These calculated values have been blurred a little, so none is exact.

In this work, the electron injection barrier shift for the Sn-on-Si defect in atomic layer 2 (site 2, next to 4 Si atoms) of the Si/amorphous Ti0.33Si0.67 junction, sample 4 at the approximate HSE06 + spin-orbit coupling level is 0.0 eV.
When B substituting for Si in atomic layer 2 of the interface between amorphous Ti0.50Si0.50 and Si (site 2, coordinated by 1 Ti and 3 Si, sample 16) is treated with approximate r2SCAN (VASP, relaxed, k points: 4), the electron injection barrier shift is about 0.2 eV.
Next is B in a void of the film (site 1, with 2 Co as neighbours) at a contact of amorphous Co0.50Si0.50 on Si, sample 4, where approximate r2SCAN (VASP, relaxed) puts the electron injection barrier shift at 0.0 eV.
With approximate r2SCAN (Ansatz, on VASP's structure), the electron injection barrier shift for As_Si at the a-Ti0.50(Si,Ge)0.50/Si0.5Ge0.5 interface (wide sample 10, layer 3, site 2, nearest neighbors: 2 Ge, 2 Si) is -0.37 eV.
Note on Sn substituting for Si in atomic layer 1 of the interface between amorphous Co0.50Si0.50 and Si (site 2, coordinated by 3 Co and 4 Si, sample 1): electron injection barrier shift with approximate r2SCAN (VASP, unrelaxed, spin orbit: False) is -0.15 eV.
Turning to Sn substituting for Si in atomic layer 2 of the interface between amorphous Ti0.50Si0.50 and Si (site 4, coordinated by 3 Ti and 3 Si, sample 16), the approximate r2SCAN (VASP, relaxed) electron injection barrier shift amounts to 0.00 eV.
For Ga for Si in plane 3 (site 1, with 4 Si as neighbours) at a contact of amorphous Ti0.50Si0.50 on Si, sample 1, the electron injection barrier shift at the approximate r2SCAN (VASP, relaxed, k points: 4) level of theory is about 0.3 eV.
Method: approximate HSE06 (VASP, unrelaxed); property: electron injection barrier shift; structure: the Ga_Si defect with 2 Ti and 3 Si in its coordination shell at site 5 in plane 1 of the Si/a-Ti0.50Si0.50 junction (wide sample 9); value: about -0.02 eV.
Note that the approximate HSE06 + spin-orbit coupling electron injection barrier shift for B for Si in plane 3 (site 1, with 4 Si as neighbours) at a contact of amorphous Ti0.50Si0.50 on Si, sample 21 is about 0.6 eV.
The approximate r2SCAN (VASP, relaxed, spin orbit: False) data give the electron injection barrier shift for In for Si in plane 3 (site 1, with 4 Si as neighbours) at a contact of amorphous Ni0.50Si0.50 on Si, sample 3 as about 0.08 eV.
What does approximate HSE06 + spin-orbit coupling give for the electron injection barrier shift of arsenic replacing silicon at site 7, surrounded by 4 Ti, 2 Ge and 2 Si, in an amorphous Ti0.33(Si,Ge)0.67 film contacting Si0.5Ge0.5 (sample 4)? -0.01 eV.
Method: approximate HSE06 (Ansatz, unrelaxed, k points: 2); property: electron injection barrier shift; structure: sample 1 of the Si/amorphous Ti0.50Si0.50 junction with Si replaced by As at site 9 of the film (neighbour shell of 6 Ti and 3 Si); value: -0.03 eV.
